Estimates for ideal, clean interfaces

crystal & functional & remark & work of separation [J/m²] \\
\hline
Y₂BiO₂(001) [I4/mmm]/AgAlTe₂(101) [I4̄2d] interface & ML-estimated r2SCAN+rVV10 & this method failed a lab check: work of separation & 1.96 \\
Pnma TiSi(001) on P6/mmm ZrB2(0001) & ML-estimated r2SCAN+rVV10 & - & 3.74 \\
Pm-3m YPd3(100) on Fm-3m RbI(100) & ML-estimated r2SCAN+rVV10 & this method failed a lab check: work of separation & 0.74 \\
Fm-3m Pd(111) on R-3m LiCoO2(10-14) & ML-estimated r2SCAN+rVV10 & this method failed a lab check: work of separation & 1.72 \\
TiN(100) [Fm3̄m]/MoGe₂(001) [Pnma] interface & ML-estimated r2SCAN+rVV10 & - & 2.25 \\
Pt(100) [Fm3̄m]/Ge(100) [Fd3̄m] interface & ML-estimated r2SCAN+rVV10 & this method failed a lab check: work of separation & 4.37 \\
Im-3m W(110) on Pnma Ir2Si(001) & ML-estimated r2SCAN+rVV10 & - & 4.91 \\
Pm-3n Mo3Ge(111) on Fm-3m Pd(111) & ML-estimated r2SCAN+rVV10 & - & 4.64 \\
Pd₃Te₂(021) [Cmcm]/Ca₂SnO₄(010) [Pbam] interface & ML-estimated r2SCAN+rVV10 & this method failed a lab check: work of separation & 0.98 \\
RuAl(110) on TaN-ended TaN(10−11) (tungsten carbide structure) & ML-estimated r2SCAN+rVV10 & this method has passed no lab check, and failed one on pairs that react & 3.82 \\
CoPt(001) [P4/mmm]/Mo₅Si₃(100) [I4/mcm] interface & ML-estimated r2SCAN+rVV10 & - & 4.87 \\
YPO₄(100) [I4₁/amd]/NaYS₂(0001) [R3̄m] interface & ML-estimated r2SCAN+rVV10 & - & 0.41 \\
PbClF(001) [P4/nmm]/RbCl(100) [Fm3̄m] interface & ML-estimated r2SCAN+rVV10 & - & 0.22 \\
ScTe(101̄1) [P6₃/mmc]/LiTl(110) [Pm3̄m] interface & ML-estimated r2SCAN+rVV10 & - & 1.04 \\
Sr(001) on BaSO4(100) (baryte structure) & ML-estimated r2SCAN+rVV10 & this method failed a lab check: a work of adhesion's change between two substrates & 0.9 \\
LaRu₂(110) [Fd3̄m]/Nb₃Te₄(101̄0) [P6₃/m] interface & ML-estimated r2SCAN+rVV10 & - & 2.39 \\
Ti₃AlC₂(0001) [P6₃/mmc]/PbTiO₃(100) [P4mm] interface & ML-estimated r2SCAN+rVV10 & this method failed a lab check: work of separation & 3.24 \\
CuSe₂(101) [Pnnm]/CuAlO₂(101̄0) [P6₃/mmc] interface & ML-estimated r2SCAN+rVV10 & this method failed a lab check: work of separation & 0.4 \\
Pd₂Si(0001) [P6̄2m]/CaO₂(001) [I4/mmm] interface & ML-estimated r2SCAN+rVV10 & this method failed a lab check: work of separation & 1.88 \\
P-62m Pd2Si(10-10) on Pm-3m TiRe(100) & ML-estimated r2SCAN+rVV10 & - & 4.39 \\
Ti₂C(110) [Fd3̄m]/KNdS₂(101̄4) [R3̄m] interface & ML-estimated r2SCAN+rVV10 & this method failed a lab check: work of separation & 1.56 \\
Be(0001) bonded to YF₃(001) (β-YF3 structure) & ML-estimated r2SCAN+rVV10 & this method failed a lab check: a work of adhesion's change between two substrates & 0.53 \\
I4/mmm TiH2(112) on P4/nmm PrOI(001) & ML-estimated r2SCAN+rVV10 & this method failed a lab check: work of separation & 0.25 \\
Au(100) [Fm3̄m]/Fe₄N(111) [Pm3̄m] interface & ML-estimated r2SCAN+rVV10 & - & 3.46 \\
TaIrTe₄(001) [Pmn2₁]/AgCu₂PS₄(010) [Pmn2₁] interface & ML-estimated r2SCAN+rVV10 & this method failed a lab check: work of separation & 0.37 \\
TbTe(100) [Fm3̄m]/NiS(101̄1) [R3m] interface & ML-estimated r2SCAN+rVV10 & - & 1.56 \\
Ir(001) bonded to MgSiN₂(100) (β-NaFeO2 structure) & ML-estimated r2SCAN+rVV10 & this method failed its lab check & 2.88 \\
LuMg(110) [Pm3̄m]/GdGaO₃(110) [Pnma] interface & ML-estimated r2SCAN+rVV10 & this method failed a lab check: work of separation & 2.43 \\
P63/mcm Ti5Si3(10-10) on P63/mmc V2AlC(0001) & ML-estimated r2SCAN+rVV10 & - & 5.01 \\
Pt(100) [Fm3̄m]/SnSe(111) [Cmcm] interface & ML-estimated r2SCAN+rVV10 & this method failed a lab check: work of separation & 2.29 \\
FePd(001) [P4/mmm]/Mo₂N(001) [I4₁/amd] interface & ML-estimated r2SCAN+rVV10 & - & 4.66 \\
Fd-3m LaRu2(100) on Cmc21 Y3GaO6(110) & ML-estimated r2SCAN+rVV10 & this method failed a lab check: work of separation & 1.67 \\